Machine-learning estimates, not calculations

Calculations on Cmce Ba2PdF6(100) on P4/nmm LaOBr(001) with surrogate r2SCAN+rVV10 yield a work of separation of 0.91 J/m².